# ML estimates for possibly hypothetical materials

Calculations on Bi solute in Ta at 550 K with ML-r2SCAN meta-GGA yield a grain boundary segregation free energy of -0.74 eV.
Calculations on tetragonal ZnAu₂GeS₄ (I4̄, #82) with ML-r²SCAN+rVV10 yield a B0 of 72 GPa.
Calculations on the (111) surface of Ni3In (Pm-3m) with ML-r2SCAN meta-GGA yield a WF of 4.59 eV.
With ML-HSE06 hybrid DFT, we obtain for lithium substituting for cadmium in rhombohedral ordered CdSe₀.₂S₀.₈ (R3m, #160) (remark: further charges may be stable) a charge-state transition level (0/-1) referenced to the VBM of 0.12 eV.